Estimated by a model fitted to DFT

Q: What does ML-estimated r²SCAN+rVV10 give for tetragonal Zr3Te (110) grown on hexagonal MoS2 (0001) (remark: this method failed a lab check: work of separation)?
A: The work of separation is 2.21 J/m².

Task: estimate the ML-estimated r²SCAN+rVV10 result for bcc Mo (111) grown on cubic TaC (100).
Answer: work of separation 3.1 J/m²

Task: estimate the ML-estimated r²SCAN+rVV10 result for Pnma Ir3Si4(100) on Pnma IrGe(001).
Answer: work of separation 4.04 J/m²

Q: What does ML-estimated r²SCAN+rVV10 give for bcc Mo (100) grown on orthorhombic Ni3B (010)?
A: The work of separation is 5.27 J/m².

Task: estimate the ML-estimated r²SCAN+rVV10 result for hexagonal Zr (10-11) grown on rhombohedral CaMgC2O6 (21-34) (remark: this method failed a lab check: work of separation).
Answer: work of separation 1.23 J/m²

Task: estimate the ML-estimated r²SCAN+rVV10 result for I4/mmm TiAl3(112) on I4/mmm KAgO(101) (remark: this method failed a lab check: work of separation).
Answer: work of separation 1.58 J/m²

Task: estimate the ML-estimated r²SCAN+rVV10 result for hexagonal PdTe (10-10) grown on hexagonal Nb2GaC (0001).
Answer: work of separation 3.27 J/m²

Task: estimate the ML-estimated r²SCAN+rVV10 result for R-3m KSmS2(0001) on P63mc CdS(0001)A.
Answer: work of separation 0.39 J/m²

Q: What does ML-estimated r²SCAN+rVV10 give for tetragonal Th2N2Te (101) grown on trigonal La2O2Se (0001)?
A: The work of separation is 0.92 J/m².

Task: estimate the ML-estimated r²SCAN+rVV10 result for P-31m InSiTe3(0001) on R-3m KErS2(0001).
Answer: work of separation 0.3 J/m²

Task: estimate the ML-estimated r²SCAN+rVV10 result for Pnma LaGaO3(100) on Fm-3m KCl(110).
Answer: work of separation 0.52 J/m²

Task: estimate the ML-estimated r²SCAN+rVV10 result for body-centered tetragonal In (101) grown on hexagonal Y5Ge3 (0001).
Answer: work of separation 2.18 J/m²